Estimates for ideal, clean interfaces

- Pd$_{3}$P$_{2}$S$_{8}$(0001) [P-3m1] on a KYS$_{2}$(0001) [R-3m] substrate: ML-r2SCAN+rVV10 work of separation 0.31 J/m²
- I4/mmm TiAl3(101) on P42/nmc HfO2(001): ML-r2SCAN+rVV10 (remark: this method failed a lab check: work of separation) work of separation 2.07 J/m²